Properties predicted by machine learning for possibly hypothetical materials (not simulated directly):

At the ML-r2SCAN+SOC level, NaCr2O5(AsO4) [Pmmn] shows a valence-band spin splitting Δv of 0.00 meV.

At the ML-r2SCAN+SOC level, Ra2MgSbAs [Cmc2_1] shows a valence-band spin splitting Δv of 14.81 meV.

According to ML-r2SCAN+SOC, Li2TlAsBr6 [R-3] has a valence-band spin splitting Δv of 0.00 meV.

According to ML-r2SCAN+SOC, Mg2SbCl [I4_1/amd] has a valence-band spin splitting Δv of 0.00 meV.

At the ML-r2SCAN+SOC level, Ba2Ca4TeSeO4 [P2_1/m] shows a valence-band spin splitting Δv of 0.00 meV.

At the ML-r2SCAN+SOC level, YAl2O3N [P6_3/m] shows a valence-band spin splitting Δv of 0.00 meV.

At the ML-r2SCAN+SOC level, Cd4BeTe5 [I-4] shows a valence-band spin splitting Δv of 0.02 meV.

At the ML-r2SCAN+SOC level, Cs4KH5 [R-3m] shows a valence-band spin splitting Δv of 0.00 meV.